formula, method, Schottky barrier height for electrons [eV]
Cu3Au(111) on top of rock salt-structured BaO(110), ML-r²SCAN+rVV10 with HSE06 band edges, 1.08